Approximate values from a learned model for real and hypothetical materials (not simulated directly).

Calculations on PbNi(MoO3)2 (Pc, #7) with ML-r2SCAN+U yield a maximum spin moment within an atomic sphere of 1.68 Bohr magnetons. Calculations on CuIr4Se4I (Cmce, #64) with ML-r2SCAN+rVV10 yield a conduction-band effective mass along c of 1.13 m0. Calculations on ZnSn3Sb4 (R3m, #160) with ML-r2SCAN+rVV10 yield a smallest principal plasma frequency of 0.98 eV. Calculations on MgAl2Si10O24 (Cm, #8) with ML-r2SCAN yield a valence-band separation E_v1 − E_v2 of 0.025 eV.